Formula; Method; Remark; Result
fluorine in titanium at 550 K; ML-r2SCAN; -; free energy of segregation to grain boundaries -0.18 eV
junction between In₀.₀₆₂₅Ga₀.₉₃₇₅As and Al₀.₃₇₅Ga₀.₆₂₅As, (001) orientation, at the in-plane lattice constant of Si₀.₁₈₇₅Ge₀.₈₁₂₅; ML-HSE06 + SOC; this method failed a lab check; hole barrier from the first layer into the second 0.25 eV